Nb₇Ni₃Mo₈; ML-estimated θ_D; 330 K
Ag₂Ge₂Er; ML-estimated θ_D; 252 K
IrO; ML-estimated θ_D; 311 K
Ca₃KIr₂O₉; ML-estimated θ_D; 374 K
TiSe₆O₂; ML-estimated θ_D; 206 K
Mn₁.₄Bi₂Rh₂.₁O₂; ML-estimated θ_D; 159 K
Ni3Cr2(SnO4)3; ML-estimated θ_D; 566 K
Cu₅Pb₂O₆; ML-estimated θ_D; 231 K
Ca₀.₃PPd₃Sr₀.₇; ML-estimated θ_D; 233 K
LaY₄Sn₁₂; ML-estimated θ_D; 185 K
Se₂CuP; ML-estimated θ_D; 228 K